Surrogate-model predictions for known or invented materials (not first-principles results):

[ML-r2SCAN meta-GGA] ZrSb4O12 in I4/mmm, T/K = 300: lattice thermal conductivity κl in the absence of isotopic disorder = 16.4 W/m·K
[ML-r2SCAN meta-GGA] lanthanum oxide chloride in C2/c, T/K = 300: lattice thermal conductivity κl in the absence of isotopic disorder = 4.1 W/m·K
[ML-r2SCAN meta-GGA] BeGeTeO6 in P312: mean κ_lat at 300 K with no phonon–isotope scattering (r2SCAN phonon BTE) = 22.7 W/m·K
[ML-r2SCAN meta-GGA] BaTaAsO6 in P312, T/K = 300: lattice thermal conductivity κl in the absence of isotopic disorder = 4.1 W/m·K